Pd3O3(CaO4) (R3m), (10-11) surface, from the bulk band edges / ML-HSE06 / electron affinity: 4.5 eV
Li8Ce7Ge10 (Cmmm) / ML-r²SCAN / spin polarisation at Fermi level: 57 %
Ir4Ni7ZnO8 (P4/mbm) / ML-r²SCAN / interband ε2 (5 eV): 4.5
Au3Ti2Br9 (Cmc21) / ML-r2SCAN+U+rVV10 / highest longitudinal phonon frequency at gamma: 327 cm-1
AgNi3Ga2 (C2/c) / ML-r²SCAN / mean interband ε2 from 800 to 2500 nm: 38
CeNa2KBr6 (R3) / ML-r2SCAN+U shifted to the HSE06 gap / onset of direct absorption at 10 per μm: 6.8 eV
In5Se5Br (Pc) / ML-r²SCAN / mean sound speed: 1.9 km/s
MgTe(11-20) (P6_3mc) covered by La2O3(01-11) (P-3m1) / ML-r2SCAN+rVV10 / interface dipole: -1.9 eV
Ba2Pd6GaGe (C2/m) / ML-r²SCAN / colour CIELAB (L*): 77
Sc4Nb10Ge2Mo3Rh (I-4m2) / ML-r²SCAN / absorption of a small sphere in water (400 to 700 nm): 12 μm²/μm³
AgN6Cl5 (Cmcm), (100) slab / ML-r2SCAN+rVV10 / tensile surface stress averaged over directions: 0.0 N/m
Pt3SrGe (P4/nmm) / ML-r²SCAN / plasmonic quality −ε1/ε2 at 633 nm: 0.2